Surrogate-model predictions

Compound, Functional, Remark, Ideal work of separation [J/m²]
Sc(0001)/GaN(10−10) stack, ML-r²SCAN+rVV10, this method failed its lab check, 3.14
tetragonal ZnSiAs2(110) with a cubic ThP(100) overlayer, ML-r²SCAN+rVV10, this method failed a lab check: work of separation, 1.25
cubic PdCu3(110) with a hexagonal Ru(10-10) overlayer, ML-r²SCAN+rVV10, -, 3.87
Fm-3m Th(100) on I-42d CuInSe2(110), ML-r²SCAN+rVV10, this method failed a lab check: work of separation, 2.23
cubic YRh2(111) with a hexagonal Ta2GaC(0001) overlayer, ML-r²SCAN+rVV10, -, 4.04
orthorhombic AlGaN2(100) [wurtzite (11-20)] with a tetragonal TaP(001) overlayer, ML-r²SCAN+rVV10, this method failed a lab check: work of separation, 3.43
orthorhombic Mg2SiO4(100) with a cubic SmRh(110) overlayer, ML-r²SCAN+rVV10, this method failed a lab check: work of separation, 1.55
trigonal Ti6O(10-10) with a cubic LiTl(110) overlayer, ML-r²SCAN+rVV10, -, 2.27
P-421c Pd4Se(100) on F-43m AlP(100), ML-r²SCAN+rVV10, this method failed a lab check: work of separation, 3.7
monoclinic Ti8Se3(001) with a tetragonal Ta2Ni(110) overlayer, ML-r²SCAN+rVV10, -, 3.84
monoclinic As2Se3(010) with a cubic KCl(110) overlayer, ML-r²SCAN+rVV10, -, 0.26
Fd-3m Pd13Te3(100) on Cmme Pb2OClF(010), ML-r²SCAN+rVV10, this method failed a lab check: work of separation, 0.77
trigonal Li2CeP2(10-11) with a cubic Xe(110) overlayer, ML-r²SCAN+rVV10, -, 0.16
Fd-3m LaNi2(111) on Fm-3m TbTe(100), ML-r²SCAN+rVV10, -, 1.39
Cu3Au(111)/MoSi2(110) stack, ML-r²SCAN+rVV10, "this method has passed no lab check, and failed one on pairs that react", 3.12
hexagonal CdS(0001)A with a cubic AlAs(111)A overlayer, ML-r²SCAN+rVV10, -, 1.35